Calculated results with some random noise added

Q: What does approximate HSE06 give for the H_i defect next to C at an interstitial site in 4H-SiC?
A: The ε(0/-1) above the valence band maximum is 2.28 eV.

Task: estimate the approximate HSE06 result for a Hf atom occupying a Ga site paired with a missing O atom in monoclinic Ga2O3 (remark: at or just beyond a band edge in HSE06).
Answer: +1/0 thermodynamic level (from VBM) 4.32 eV

Q: What does approximate HSE06 give for a single O vacancy and La on the Hf sublattice side by side in o-HfO2 in Pca21?
A: The position of the 0/-1 level above the VBM is 4.8 eV.

Task: estimate the approximate HSE06 result for a nearest-neighbor pair of an aluminum vacancy and germanium at an aluminum site in α-Al2O3 in R-3c (remark: Ge_Al–v_Al(-4) may not be converged; Ge_Al–v_Al can rearrange into a lower defect).
Answer: energy of the -2/-4 transition above the valence band top 6.55 eV

Q: What does approximate HSE06 give for As substituting for Si paired with P on the Si site in silicon?
A: The transition level above valence band (+2/+1) is 0.58 eV.